Estimated by a model fitted to DFT

compound & theory & remark & result \\
\hline
Fm-3m CaS(100) on Pnma SrCaSi(001) & ML-estimated r2SCAN+rVV10 & - & interface separation energy 0.7 J m-2 \\
P63/mmc Mg(10-11) on P42/mnm MgF2(110) & ML-estimated r2SCAN+rVV10 & this method failed a lab check: work of separation & interface separation energy 0.7 J m-2 \\
KBr(100) with a PdSb$_2$(100) overlayer & ML-estimated r2SCAN+rVV10 & this method failed a lab check: work of separation & interface separation energy 0.3 J m-2 \\
OsP$_2$(010) with an YPd$_3$(111) overlayer & ML-estimated r2SCAN+rVV10 & this method failed a lab check: work of separation & interface separation energy 3.2 J m-2 \\
SnSe(100) [Pnma] with a t-ZrO$_2$(100) overlayer & ML-estimated r2SCAN+rVV10 & - & interface separation energy 0.6 J m-2 \\
AgMg(110)–KBr(001) (rock salt type) interface & ML-estimated r2SCAN+rVV10 & this method failed a lab check: a work of adhesion's change between two substrates & work of interfacial separation per unit area 0.3 J m-2 \\
La(001)–Ni$_2$Si(100) (Co2Si type) interface & ML-estimated r2SCAN+rVV10 & this method has passed no lab check, and failed one on pairs that react & work of interfacial separation per unit area 3.2 J m-2 \\
WC(10-10) with a MnPd(101) overlayer & ML-estimated r2SCAN+rVV10 & - & interface separation energy 3.2 J m-2 \\
Fm-3m Co2MnSi(111) on P63/mmc Tl(10-11) & ML-estimated r2SCAN+rVV10 & - & interface separation energy 2.3 J m-2 \\
Ni$_2$B(101) with a V(100) overlayer & ML-estimated r2SCAN+rVV10 & - & interface separation energy 4.7 J m-2 \\
Mg$_3$Sb$_2$(01-11) with a NbAu$_2$(10-10) overlayer & ML-estimated r2SCAN+rVV10 & this method failed a lab check: work of separation & interface separation energy 2 J m-2 \\
P6/mmm TaB2(10-12) on P63/mmc Os(10-10) & ML-estimated r2SCAN+rVV10 & - & interface separation energy 4.8 J m-2 \\
Ba(110)–TiB(101) (FeB type) interface & ML-estimated r2SCAN+rVV10 & this method has passed no lab check, and failed one on pairs that react & work of interfacial separation per unit area 2 J m-2 \\
MnPt(110) with a Co$_2$MnSi(110) overlayer & ML-estimated r2SCAN+rVV10 & - & interface separation energy 3.8 J m-2 \\
MoN(11-20) with a Fe(100) overlayer & ML-estimated r2SCAN+rVV10 & - & interface separation energy 4.3 J m-2 \\
Al(100) with a FeAl$_3$Si$_2$(100) overlayer & ML-estimated r2SCAN+rVV10 & - & interface separation energy 2.1 J m-2 \\